Estimated by a model fitted to DFT

Within ML-estimated HSE06, As on O's site next to Zr on Al's site in alpha-Al2O3 in R-3c is found to have a binding energy of the complex formed via As_O(+1) + Zr_Al(+1) → As_O–Zr_Al(+2) of 0.09 eV. Within estimated HSE06, a tantalum atom occupying a zirconium site next to a cobalt atom at an interstitial site in monoclinic ZrO2 is found to have a binding energy of the pair in charge state -2 of 0.51 eV. Substitutional Sc on the Si site next to a single Al atom replacing Si in beta-Si3N4 in P63/m was studied in ML-HSE06, where its fixed-charge binding energy (q = +1) equals 0.4 eV. Within ML-HSE06, a nearest-neighbor pair of S replacing a N atom and Al replacing a B atom in zinc-blende BN is found to have a binding energy for Al_B(0) + S_N(+1) + 2 e⁻ → Al_B–S_N(-1) of -0.63 eV. A nearest-neighbor pair of S on the O site and a C_Hf substitution in monoclinic HfO2 in P21/c was studied in estimated HSE06, where its energy gain upon C_Hf(-2) + S_O(0) → C_Hf–S_O(-2) equals 2.27 eV. Within estimated HSE06, La on the Al sublattice and the Li_Al substitutional defect on neighbouring sites in wurtzite AlN is found to have a binding energy (positive if they attract) (La_Al(0) + Li_Al(0) → La_Al–Li_Al(0)) of 0.86 eV. Within ML-predicted r2SCAN, mobile interstitial Hf in the +4 charge state in Sc2O3 in Ia-3 (bixbyite) is found to have a long-range migration barrier of 2.28 eV. Within ML-predicted HSE06, Ca on the In site paired with a Mn interstitial in bixbyite In2O3 in Ia-3 is found to have a complex binding energy, Ca_In(-1) + Mn_i(+1) → Ca_In–Mn_i(0) of 0.82 eV. Phosphorus on the silicon site paired with substitutional antimony on the silicon sublattice in hafnon, HfSiO4 was studied in ML-predicted HSE06, where its neutral complex dissociation energy equals 3.1 eV. Within surrogate HSE06, interstitial N beside Ga replacing a Ge atom in germanium is found to have a binding energy (positive if they attract) (Ga_Ge(-1) + N_i(+1) → Ga_Ge–N_i(0)) of 0.75 eV. C at a site normally held by La directly beside Na on the La sublattice in hexagonal La2O3 in P-3m1 was studied in ML-estimated HSE06, where its binding energy (positive if they attract) (C_La(+3) + Na_La(0) → C_La–Na_La(+3)) equals 0.89 eV. Within estimated HSE06, the B_Hf-N_O pair in Hf0.5Zr0.5O2 in hafnia's polar orthorhombic form, with Hf and Zr in alternate (001) planes (remark: shallow levels aren't counted) is found to have a +2/+1 level relative to the VBM of 2.42 eV. A nearest-neighbor pair of Bi in place of one C atom and As in place of one C atom in C in Fd-3m was studied in surrogate HSE06, where its stabilization energy of the pair in As_C(+1) + Bi_C(+1) → As_C–Bi_C(+2) equals -3.13 eV. Sn on Ga's site next to interstitial F in zinc-blende GaSb in F-43m was studied in ML-estimated HSE06, where its energy lowering upon pairing, Sn_Ga(+1) + F_i(-1) → Sn_Ga–F_i(0) equals 0.31 eV. A vacancy of Si next to interstitial Cr in quartz (SiO2) in P3221 was studied in ML-estimated HSE06 (remark: shallow levels aren't counted), where its transition level above valence band (-1/-2) equals 5.01 eV. La substituting for Si next to Sb occupying one Si site in Si2N2O in Cmc21 was studied in ML-estimated HSE06, where its stabilization energy of the pair in La_Si(+1) + Sb_Si(+1) → La_Si–Sb_Si(+2) equals -0.04 eV.